GaN covered by Ga0.6Pr0.4O0.91N0.39 was studied in ML-r²SCAN with hybrid band edges (remark: a learned potential made the glass; this method failed a lab check; 4f levels left out), where its electron barrier equals 0.72 eV. As and Ca on each other's sites in AgAsCaS3 (space group P213) (charge: 0) was studied in ML-r2SCAN meta-GGA, where its energy to exchange two nearby atoms equals 1.43 eV.